Hf₄SiPAs₂ (P6̄m2) by ML-r2SCAN → elastic constant (C11) 209 GPa
K₈GeSb₄ (Fd3̄m) by ML-r²SCAN and r²SCAN+rVV10 → ionic permittivity 3.0
a-Te₀.₆₃Ti₀.₂₁Al₀.₁₆O₁.₉₂ by ML-r²SCAN+rVV10 (remark: a learned potential made the glass) → mean coordination of the cations 4.3
Na₂Nb₇As₇O₃₆ (P2₁/c) by ML-r²SCAN shifted to the HSE06 gap → efficiency of an ideal solar cell 0.5 μm thick by direct absorption 0 %